ML estimates for materials that may not exist (not first-principles results):

With ML-r²SCAN, we obtain for the a-SiO2/a-HfO2 interface with In–Y oxide interlayer (cation ratio 50:50) (remark: a learned potential made the glass; this method failed a lab check; the HfO2 is largely crystalline) a threshold shift of -0.263 V.
Calculations on the a-SiO2/indium oxide/a-HfO2 heterostructure with ML-r²SCAN (remark: a learned potential made the glass; this method failed a lab check; the HfO2 is largely crystalline) yield a threshold shift of -0.168 V.
Calculations on the a-SiO2/a-HfO2 interface with Dy–W oxide interlayer (cation ratio 75:25) with ML-r²SCAN (remark: a learned potential made the glass; this method failed a lab check; the HfO2 is largely crystalline) yield a threshold shift of -0.265 V.
Calculations on the a-SiO2/a-HfO2 interface with Cs–Mg oxide interlayer (cation ratio 75:25) with ML-r²SCAN (remark: a learned potential made the glass; this method failed a lab check; the HfO2 is largely crystalline) yield a threshold shift of -1.871 V.
Calculations on amorphous SiO2/HfO2 with an oxide layer of 50% Ca and 50% Ti with ML-r²SCAN (remark: a learned potential made the glass; this method failed a lab check; the HfO2 is largely crystalline) yield a threshold shift of -0.442 V.
Calculations on the a-SiO2/a-HfO2 interface with Gd–B oxide interlayer (cation ratio 75:25) with ML-r²SCAN (remark: a learned potential made the glass; this method failed a lab check; the HfO2 is largely crystalline) yield a threshold shift of -0.365 V.
Calculations on the a-SiO2/a-HfO2 interface with Sm–Sc oxide interlayer (cation ratio 75:25) with ML-r²SCAN (remark: a learned potential made the glass; this method failed a lab check; the HfO2 is largely crystalline) yield a threshold shift of -0.424 V.
With ML-r²SCAN, we obtain for the a-SiO2/a-HfO2 interface with In–Ca oxide interlayer (cation ratio 75:25) (remark: a learned potential made the glass; this method failed a lab check; the HfO2 is largely crystalline) a threshold shift of -0.399 V.
Calculations on amorphous SiO2/HfO2 with a dipole layer of Bi oxide (3.6×10¹⁴ cations/cm²) with ML-r²SCAN (remark: a learned potential made the glass; this method failed a lab check; the HfO2 is largely crystalline) yield a threshold shift of -0.719 V.
With ML-r²SCAN, we obtain for amorphous SiO2/HfO2 with an oxide layer of 75% Rb and 25% Al (remark: a learned potential made the glass; this method failed a lab check; the HfO2 is largely crystalline) a threshold shift of -1.631 V.
With ML-r²SCAN, we obtain for amorphous SiO2/HfO2 with an oxide layer of 75% W and 25% Ba (remark: a learned potential made the glass; this method failed a lab check; the HfO2 is largely crystalline) a threshold shift of -0.631 V.
With ML-r²SCAN, we obtain for the a-SiO2/a-HfO2 interface with Zr–Al oxide interlayer (cation ratio 75:25) (remark: a learned potential made the glass; this method failed a lab check; the HfO2 is largely crystalline) a threshold shift of -0.028 V.
With ML-r²SCAN, we obtain for an amorphous SiO2/HfO2 stack with an oxide layer whose cations are 50% gallium and 50% scandium at a combined areal density of 3.6×10¹⁴ cm⁻² (remark: a learned potential made the glass; this method failed a lab check; the HfO2 is largely crystalline) a threshold shift of -0.034 V.
With ML-r²SCAN, we obtain for amorphous SiO2/HfO2 with an oxide layer of 75% Gd and 25% La (remark: a learned potential made the glass; this method failed a lab check; the HfO2 is largely crystalline) a threshold shift of -0.506 V.
Calculations on amorphous SiO2/HfO2 with an oxide layer of 75% Cs and 25% Ti with ML-r²SCAN (remark: a learned potential made the glass; this method failed a lab check; the HfO2 is largely crystalline) yield a threshold shift of -1.722 V.
With ML-r²SCAN, we obtain for the a-SiO2/a-HfO2 interface with Eu–Ga oxide interlayer (cation ratio 75:25) (remark: a learned potential made the glass; this method failed a lab check; the HfO2 is largely crystalline) a threshold shift of -0.326 V.
With ML-r²SCAN, we obtain for the a-SiO2/a-HfO2 interface with Dy–Sn oxide interlayer (cation ratio 50:50) (remark: a learned potential made the glass; this method failed a lab check; the HfO2 is largely crystalline) a threshold shift of -0.201 V.
Calculations on the a-SiO2/a-HfO2 interface with Ce–Sm oxide interlayer (cation ratio 50:50) with ML-r²SCAN (remark: a learned potential made the glass; this method failed a lab check; the HfO2 is largely crystalline) yield a threshold shift of -0.480 V.
With ML-r²SCAN, we obtain for the a-SiO2/a-HfO2 interface with W–U oxide interlayer (cation ratio 75:25) (remark: a learned potential made the glass; this method failed a lab check; the HfO2 is largely crystalline) a threshold shift of -0.231 V.
Calculations on the a-SiO2/a-HfO2 interface with Sn–Sr oxide interlayer (cation ratio 75:25) with ML-r²SCAN (remark: a learned potential made the glass; this method failed a lab check; the HfO2 is largely crystalline) yield a threshold shift of -0.348 V.
With ML-r²SCAN, we obtain for amorphous SiO2/HfO2 with an oxide layer of 75% Pr and 25% Sr (remark: a learned potential made the glass; this method failed a lab check; the HfO2 is largely crystalline) a threshold shift of -0.798 V.
With ML-r²SCAN, we obtain for the a-SiO2/a-HfO2 interface with Tb–W oxide interlayer (cation ratio 50:50) (remark: a learned potential made the glass; this method failed a lab check; the HfO2 is largely crystalline) a threshold shift of -0.229 V.
Calculations on the a-SiO2/a-HfO2 interface with V–Ga oxide interlayer (cation ratio 75:25) with ML-r²SCAN (remark: a learned potential made the glass; this method failed a lab check; the HfO2 is largely crystalline) yield a threshold shift of -0.105 V.
With ML-r²SCAN, we obtain for the a-SiO2/a-HfO2 interface with Gd–Eu oxide interlayer (cation ratio 75:25) (remark: a learned potential made the glass; this method failed a lab check; the HfO2 is largely crystalline) a threshold shift of -0.451 V.